Estimates for ideal, clean interfaces

CuMnAs(100) [P4/nmm] grown on LuS(100) [Fm-3m] by ML-r2SCAN+rVV10 -> work of separation per unit area 1.58 J/m^2
CaAg(001) [Cmcm] grown on Pt2Si(112) [I4/mmm] by ML-r2SCAN+rVV10 -> work of separation per unit area 2.84 J/m^2
Hf2S(0001) [P63/mmc] grown on LaCu2(0001) [P6/mmm] by ML-r2SCAN+rVV10 -> work of separation per unit area 3.65 J/m^2
Immm Ti3B4(001) on P-6m2 ZrTe(11-20) by ML-r2SCAN+rVV10 -> work of separation per unit area 2.02 J/m^2
CaSe(100) [Fm-3m] grown on CdSe(10-10) [P63mc] by ML-r2SCAN+rVV10 -> work of separation per unit area 0.44 J/m^2
HfO2(111) [Fm-3m] grown on InSe(0001) [P63/mmc] by ML-r2SCAN+rVV10 -> work of separation per unit area 0.24 J/m^2
TaSb2(001) [C2/m] grown on GaAs(100) [F-43m] by ML-r2SCAN+rVV10 (remark: this method failed a lab check: work of separation) -> work of separation per unit area 2 J/m^2
Al(111) [Fm-3m] grown on MoO2(101) [P42/mnm] by ML-r2SCAN+rVV10 -> work of separation per unit area 2.33 J/m^2